Estimated by a model fitted to DFT

SiC in F-43m, vacancy-mediated Sn diffusion, 3C, on Si's site, paired with a vacancy of Si, charge 0; estimated r2SCAN; hopping barrier for long-range diffusion 5.62 eV
monoclinic HfO2, one Co atom in an interstitial position adjacent to substitutional Ti on the Hf site; ML-HSE06 (remark: shallow levels aren't counted); +3/+2 level relative to the VBM 1.46 eV